Output of a DFT surrogate for possibly hypothetical materials (not simulated directly)

Cd4As2O (No. 11) by ML-r2SCANh -> ε_inf 12.2
Rb2PO3 (No. 12) by ML-DFT-r2SCAN -> ε_inf 2.43
HgCaTeS (No. 160) by ML-DFT-HSE06 -> ε_inf 6.61
La3CdInS7 (No. 173) by ML-r2SCAN and HSE06 -> ε_inf 6.26
Rb3PaTe4 (Cmmm) by ML-DFT-HSE06 -> ε_inf 5.29
La11ZnRuSe6O15 (No. 36) by ML-DFT-HSE06 -> ε_inf 5.22
Tl2MgSiTe4 (No. 121) by ML-DFT-r2SCAN -> electronic contribution to the dielectric constant from r2SCAN 9.6
LiTaN2 (No. 166) by ML-DFT-HSE06 -> ε_inf 7.80
HLaNiWO6 (No. 2) by ML-r2SCAN+U and HSE06 -> ε_inf 4.24
PbAs2O6 (No. 193) by ML-DFT-HSE06 -> ε_inf 3.89
In28Ga3BO48 (No. 2) by ML-DFT-HSE06 -> ε_inf 4.04
BaSr2Ta6F20 (C2/c) by ML-DFT-r2SCAN -> electronic contribution to the dielectric constant from r2SCAN 2.88
K4ZnFe3(PO4)4 (No. 2) by ML-HSE06, on the structure from r2SCAN+U -> ε_inf 2.66
Li6GdYTe6 (No. 160) by ML-DFT-r2SCAN -> ε_inf 6.01
Cr6Sb8O25 (No. 2) by ML-DFT-HSE06 -> ε_inf 4.79
LaSnBiCO7 (No. 4) by ML-DFT-r2SCAN -> ε_inf 4.24
Nd2TiVCu5O10 (No. 2) by ML-r2SCAN+U and HSE06 -> ε_inf 5.33
BaRaCaMgSi2O8 (P3m1) by ML-DFT-HSE06 -> ε_inf 3.11
NaH (P63/mmc) by ML-DFT-r2SCAN -> electronic contribution to the dielectric constant from r2SCAN 2.71
BiCuOS (No. 129) by ML-DFT-HSE06 -> ε_inf 9.2
KNaHfCl6 (P-31c) by ML-DFT-HSE06 -> ε_inf 2.54
Ca3SeS2 (No. 9) by ML-DFT-HSE06 -> ε_inf 3.69
HgBeS2 (No. 33) by ML-HSE06, on the structure from r2SCAN -> high-frequency dielectric constant (HSE06) 6.13
LiMg6ScO8 (No. 123) by ML-DFT-r2SCAN -> ε_inf 3.29
Ti2RuO6 (Pbcn) by ML-r2SCAN+U and HSE06 -> ε_inf 7.23
Ba2ZnSrO4 (No. 123) by ML-DFT-HSE06 -> ε_inf 3.62
Tl3TaS4 (No. 217) by ML-DFT-r2SCAN -> ε_inf 6.18
Sr3TiSiO7 (No. 107) by ML-DFT-r2SCAN -> electronic contribution to the dielectric constant from r2SCAN 4.17
Na2FeH2F8 (No. 12) by ML-DFT-HSE06 -> ε_inf 2.16
Ca3SnSi2O9 (P-1) by ML-DFT-HSE06 -> ε_inf 2.92
KHoMo2O8 (No. 2) by ML-DFT-r2SCAN -> electronic contribution to the dielectric constant from r2SCAN 3.55
Cu3VO4 (No. 121) by ML-DFT-HSE06 -> ε_inf 7.07